Learned estimates of DFT results for possibly hypothetical materials (not simulated directly)

ML-r2SCAN with HSE06's shift predicts that a-B0.51Na0.49Ox (remark: a learned potential made the glass; this method failed a lab check) has an estimated Tauc optical gap of 5.89 eV.

ML-r2SCAN with HSE06's shift predicts that a-Si0.39P0.32Na0.23Zr0.06Ox (remark: a learned potential made the glass; this method failed a lab check) has an estimated Tauc optical gap of 6.17 eV.

ML-r2SCAN with HSE06's shift gives amorphous Al49Si27B12Ca12 oxynitride with 60% N (remark: a learned potential made the glass; this method failed a lab check) an estimated Tauc optical gap of 4.61 eV.

ML-r2SCAN with HSE06's shift gives a-Al0.79Lu0.12Si0.09Ox (remark: a learned potential made the glass; this method failed a lab check) an estimated Tauc optical gap of 5.77 eV.

ML-r2SCAN with HSE06's shift gives a-P0.45Se0.3Sb0.25 (remark: a learned potential made the glass; this method failed a lab check) an estimated Tauc optical gap of 0.92 eV.

ML-r2SCAN with HSE06's shift predicts that a-Hf0.34La0.31Ge0.27Nb0.08Ox (remark: a learned potential made the glass; this method failed a lab check) has an estimated Tauc optical gap of 4.89 eV.

ML-r2SCAN with HSE06's shift gives a-Zr0.88Ba0.12Ox (remark: a learned potential made the glass; this method failed a lab check) an estimated Tauc optical gap of 5.16 eV.

ML-r2SCAN with HSE06's shift gives amorphous Ge10Si22Se68 (remark: a learned potential made the glass; this method failed a lab check) an estimated Tauc optical gap of 1.97 eV.

ML-r2SCAN with HSE06's shift predicts that a-Te0.37La0.32Zr0.21Pb0.1Ox (remark: a learned potential made the glass; this method failed a lab check) has an estimated Tauc optical gap of 3.72 eV.

ML-r2SCAN with HSE06's shift gives a-Al0.34Hf0.33Sc0.17Ta0.16Ox (remark: a learned potential made the glass; this method failed a lab check) an estimated Tauc optical gap of 5.13 eV.

ML-r2SCAN with HSE06's shift gives a-Si0.42Na0.37B0.21Ox (remark: a learned potential made the glass; this method failed a lab check) an estimated Tauc optical gap of 6.03 eV.

ML-r2SCAN with HSE06's shift predicts that a-Te0.58Se0.33As0.09 (remark: a learned potential made the glass; this method failed a lab check) has an estimated Tauc optical gap of 0.67 eV.